Estimated by a model fitted to DFT

Pm-3m TaIr3(100) on Cmcm CrB(010)
functional: ML-estimated r2SCAN+rVV10
work of separation: 5.5 J/m²

Fd-3m PrPt2(100)/Cmce Bi2TeO6(010) interface
functional: ML-estimated r2SCAN+rVV10
remark: this method failed a lab check: work of separation
work of separation: 3.01 J/m²

F-43m BeS(100)/Pmn21 AgCd2GaS4(100) interface
functional: ML-estimated r2SCAN+rVV10
work of separation: 1.39 J/m²

Pm-3m ErMg(100)/P-3m1 CaCd2As2(0001) interface
functional: ML-estimated r2SCAN+rVV10
remark: this method failed a lab check: work of separation
work of separation: 2 J/m²